Source of all values: a machine-learned model estimating the named method's output, not calculations or measurements. Some random noise has been added.

The binding energy (positive = bound) for neutral defects obtained with surrogate HSE06 hybrid DFT for a nearest-neighbor H<sub>i</sub>–Zn<sub>i</sub> pair in tetragonal strontium titanate (I4/mcm) is 0.7 eV.
For a vanadium atom occupying a Ge lattice site neighboring interstitial Co in zinc-blende SiGe (F-43m, no. 216, ordered arrangement of the alloy atoms), surrogate HSE06 hybrid DFT gives the pair binding energy for neutral pair from neutral constituents (positive if bound) as about 1.3 eV.
The separation energy per unit area (after relaxation, impurity kept on the side that minimizes the energy) for the Ag(111)/YB6(111) interface with C at a coverage of 1/2 ML (remark: this method has passed no lab check, and failed one on pairs that react), according to surrogate r2SCAN+rVV10, is about 1.1 J/m^2.
We consider one N atom in place of a host Ge atom in the interfacial region of PdH/Ge(110) (remark: an idealized interface), for which the surrogate r2SCAN meta-GGA dopant segregation energy (best interface site relative to the semiconductor interior, negative if the interface is preferred) is about -1.2 eV.
System: Ag(001) on corundum-type In2O3(0001) with 1.05 ML of P trapped beneath the film (remark: this method failed a lab check: a work of adhesion's change between two substrates); functional: surrogate r2SCAN+rVV10; relaxed separation work: about 0.93 J/m^2.
In the case of Cu at an interstitial site neighboring Ru at an interstitial site in tetragonal SrTiO3, the pair binding energy (neutral defects, > 0 is attractive) from surrogate HSE06 hybrid DFT is 0.89 eV.
Our surrogate HSE06 hybrid DFT estimate of the defect binding energy (pair and separate parts all uncharged, positive means bound) for the Sb_W substitutional defect in the first coordination shell of a single Co adatom in single-layer WSe2 is 2.5 eV.
Going by surrogate HSE06 hybrid DFT, the pairing energy (neutral pair from neutral constituents, energy cost of separating the pair) for As on O's site next to interstitial Ag in theta-Al2O3 (C2/m) should be 3.99 eV.
